Estimates, from a fitted model

Columns: ML-estimated ε_0; ML-estimated electronic dielectric constant
orthorhombic LiPO₂ (space group No. 44): 5.8 2.61
WPtNiSeO₈: 9.8 4.94
rhombohedral LiMgF₃ (lithium magnesium fluoride) (space group No. 166): 7.5 1.90
TaLuSiO₆: 16.5 3.84
rhombohedral WSe₃ (tungsten selenide) (space group No. 167): 12.1 10.0
V2Cu2.4S0.6O8 (space group P-1): 10.3 4.75
Sr2PrNbO6: 32.6 4.31
BaZrTa₂O₈ (barium zirconium tantalum oxide): 76 4.39
InCl5: 4.75 3.07
Sr₄YTb₃O₁₀ (strontium yttrium terbium oxide): 18.1 3.69
Y₄Ge₃S₁₂: 11.2 5.7
Li3Sb0.5P0.5B0.059O4.089: 8.2 2.69
TiCoMoO6 (space group P21212): 20.0 5.4
SrYIO2: 13.0 3.93
Ca2FeAlSe5: 13.6 6.6
Ca₂MgCrO₆ (calcium magnesium chromium oxide): 15.5 4.88
Cs0.7K0.3F: 7.9 2.16
Zn2Ba2TeCl2O6: 9.8 3.12
Be₀.₁Mg₀.₉O (beryllium magnesium oxide): 10.2 2.98
Bi0.36Y0.64VO4 (space group I41/amd): 20.3 4.53
K₇Re₃Br₁₉ (potassium rhenium bromide): 7.5 3.63
LaGaSeSO: 17.8 6.0
AsO2F: 7.3 2.79
Ca₅Ta₂Nb₂O₁₅ (calcium tantalum niobium oxide): 34.0 4.29